Estimates, from a fitted model

Columns: ML-estimated formation energy [eV/atom]; ML-estimated thermal conductivity λ [W/(cm K)]; ML-estimated polycrystalline bulk modulus [GPa]; ML-estimated melting point [K]
AgCuF3 is -1.57 0.0139 65 890
HfLi2O3 is -3.09 0.0388 104 2100
O6SeTl6 is -0.82 0.0067 28.9 740
HNbO5Zn2 is -2.10 0.0228 101 1300
S3SiSr (C2/c, #15) is -1.59 0.0136 37.7 1300
Cu2LaO6P is -2.31 0.0232 90 1600
MgGe7N10 is -0.33 0.172 168 1700
AlCr2H4NO8 is -1.71 0.0294 80 1100
Cmcm RuB6 is -0.19 0.397 251 2000
KSb3(TeO6)2 is -1.51 0.0233 54 1200
Cl5Rb2Tl is -1.58 0.0069 13.5 680
Br10GdK2Na3Pt is -1.67 0.00491 15.4 740
Ir3Na2O7 is -1.19 0.053 134 1400
hafnium monophosphide is -1.44 0.228 157 2600
AgIO2F2 is -0.85 0.00429 27.4 520
CuLu3 is -0.18 0.056 55 1200
Rb2ReBr6 is -1.23 0.0065 14.8 870
Lu0.4Gd0.6VO4 is -3.14 0.067 131 1900
CdGeO6S is -1.67 0.0434 97 1200
Sb3Y (P6_3/mmc, #194) is -0.63 0.136 56 1200
Gd2Ir2S7 is -1.31 0.0410 108 1700
Cu2Nb is -0.03 0.56 170 1400
PbY is -0.68 0.228 60 1700
holmium oxide bromide is -3.29 0.0344 46.6 1700